1. LiYLuF7 in R-3m, at 300 K: ML-r2SCAN frequency below which phonons contribute 90% of κ_L 144 cm⁻¹